Crystal & Space group & Functional & Isochoric specific heat at 298 K [J/(g K)] \\
\hline
rubidium manganese sulfide (Rb2MnS2) & Ibam & ML-r2SCAN+rVV10 & 0.407 \\
Ba3Mg2S15 & Cmc21 & ML-r2SCAN+rVV10 & 0.473 \\
lithium lanthanum osmium oxide (LiLa3OsO6) & R-3c & ML-r2SCAN meta-GGA & 0.325 \\
Zn3Se2O & Fm-3m & ML-r2SCAN+rVV10 & 0.377 \\